Estimated by a model fitted to DFT

| Formula | Symmetry | Case | Functional | Remark | Result |
|---|---|---|---|---|---|
| wurtzite BeO | P63mc | Mg on Be's site next to interstitial N | ML-HSE06 hybrid DFT | - | binding energy (positive if they attract) (Fermi level at mid-gap) 0.54 eV |
| monoclinic HfO2 | - | O self-interstitial paired with Mn replacing Hf (O(i)–Mn(Hf)) | ML-predicted HSE06 hybrid DFT | - | binding energy (positive if they attract) (Mn_Hf(+1) + O_i(0) → Mn_Hf–O_i(+1)) 0.58 eV |
| rock-salt TiC | - | vacancy-mediated potassium diffusion on the titanium sublattice | ML-r2SCAN meta-GGA | - | migration barrier 4.65 eV |
| zinc-blende BAs | - | interstitial Ge (Ge(i)) diffusion, +2 charge state | ML-estimated HSE06 hybrid DFT | - | migration barrier 1.99 eV |
| SiO2 | P3221 | N migration by the interstitial mechanism, α-quartz, charge +3 | surrogate r2SCAN meta-GGA | - | migration barrier 1.44 eV |
| HfSiO4 | I41/amd | P migration by the vacancy mechanism, zircon-type, on O's site, paired with a vacancy of O, charge -1 | surrogate HSE06 hybrid DFT | - | migration barrier 4.26 eV |
| cubic Y2O3 | Ia-3 | C on Y's site next to interstitial O | ML-predicted HSE06 hybrid DFT | - | binding energy (positive if they attract) (C_Y(+1) + O_i(+1) → C_Y–O_i(+2)) 0.93 eV |
| rhombohedral LaAlO3 | - | interstitial N (N(i)) diffusion, -1 charge state | ML-r2SCAN meta-GGA | - | migration barrier 1.29 eV |
| bixbyite In2O3 | - | Na in an interstitial position paired with an O vacancy (Na(i)–V(O)) | ML-predicted HSE06 hybrid DFT | - | binding energy (positive if they attract) (v_O(+2) + Na_i(+1) → v_O–Na_i(+3)) -0.65 eV |
| B4 ZnO | - | Mn in an interstitial position paired with In replacing Zn (Mn(i)–In(Zn)) | ML-predicted HSE06 hybrid DFT | shallow levels aren't counted | transition level above valence band (+4/+3) 0.09 eV |
| monoclinic HfZrO4 | Pc, monoclinic | P replacing O paired with Mn replacing Zr (PO–MnZr), atomically ordered alloy | ML-predicted HSE06 hybrid DFT | - | binding energy (positive if they attract) (Mn_Zr(-1) + P_O(+1) → Mn_Zr–P_O(0)) 2.01 eV |
| 2H-MoS2 | - | Fe replacing Mo paired with C replacing S (FeMo–CS) | surrogate HSE06 hybrid DFT | - | binding energy (positive if they attract) (Fermi level at the conduction band's bottom) 0.01 eV |